## Ba2Pb6InSn in P2/m
ML-r²SCAN results
α_s (opaque sample): 31.0 %

## trigonal Ti4BNS2 in P-3m1, no. 164
ML-r²SCAN results
lightness (L*): 74.4

## orthorhombic YIr2Mn5 in Immm, no. 71
ML-r²SCAN results
elastic modulus: 140 GPa

## non-crystalline silver-arsenic-antimony (55 at.% Ag, 12 at.% As and 33 at.% Sb)
ML-r2SCAN+rVV10 results
remark: a learned potential made the glass
avg. bond length: 2.847 Å

## tetragonal Ca2Cu2Ag3SnAu4 in P4_2/mnm, no. 136
ML-r²SCAN results
hyperbolic bandwidth: 0.000 eV

## monoclinic Mg3O(SO4)2 in P2_1/m, no. 11
ML-HSE06 results
electronic zero-frequency reflectivity R(0): 0.0442

## tetragonal AlGe8Ir2Pt12Au in P4/mmm, no. 123
ML-r²SCAN results
bulk modulus under hydrostatic loading: 202 GPa

## Zr2VO5 in Cc, at 300 K
ML-r2SCAN+U+rVV10 results
τ_median of heat-conducting phonons: 11.5 ps

## monoclinic C6H14N4O4S in C2/c, no. 15
ML-r2SCAN+rVV10 results
energy of the next conduction band above the lowest one: 0.02 eV

## monoclinic CoCrO3 in Pc, no. 7
ML-r²SCAN results
magnetic moment per atom: 0.001 μB/atom

## tetragonal Sc2GeAu4Ga3 in P-4m2, no. 115
ML-r²SCAN results
interband ε_2 at 2 eV: 19.0

## orthorhombic Si4H4AgF4Ba2TaO in Cmce, no. 64
ML-r2SCAN + spin-orbit coupling results
r2SCAN+SOC band gap: 1.01 eV

## cubic SbSn3Te4 in Pm-3m, no. 221, neutral missing Te atom (VTe), μ_Te at the Te-rich limit
ML-r2SCAN+rVV10 results
total moment difference (final − initial): 0.00 μ_B

## monoclinic BaSr2In10SnO20 in P2_1, no. 4
ML-r2SCAN+U shifted to the HSE06 gap results
birefringence Δn at long wavelengths: 0.0122

## monoclinic C12H14Cl2I4B2Pb in P2_1/c, no. 14
ML-r2SCAN + spin-orbit coupling results
SOC-induced spin-splitting parameter α (conduction band): 0.0000 eV Å

## monoclinic Ta2O3I4 in C2/m, no. 12
ML-r2SCAN and PBEsol results
combined IR intensity of all vibrational modes: 9993 km/mol

## Mn2Hf3Zn2 in R3m
ML-r²SCAN results
cohesive energy with SOC: 4.01 eV/atom

## hexagonal GaN (11-20)/rhombohedral RbSmS2 (10-14) interface
ML-r2SCAN+rVV10 results
interfacial dipole: 1.34 eV

## orthorhombic ScIn5AgO12 in Amm2, no. 38
ML-r²SCAN results
phonon free energy at 1000 K: -241 meV per atom

## tetragonal NbP (101)/trigonal CaZn2P2 (0001) interface
ML-r2SCAN+rVV10 results
interfacial dipole: 0.30 eV

## monoclinic MnAl2Si3 in C2/m, no. 12
ML-r²SCAN results
maximum local moment m_max: 2.04 μ_B

## YBiI2 in R-3m
ML-r2SCAN+rVV10 results
cohesive energy with SOC: 3.22 eV/atom

## monoclinic Sr3Si8Sn3Au4S24 in C2/c, no. 15
ML-r2SCAN+rVV10 results
bulk modulus under hydrostatic loading: 27 GPa

## tetragonal Tl2CaNiF6 in P4_2/mmc, no. 131
ML-r2SCAN+U shifted to the HSE06 gap results
direct absorption onset at α = 1 μm⁻¹: 5.13 eV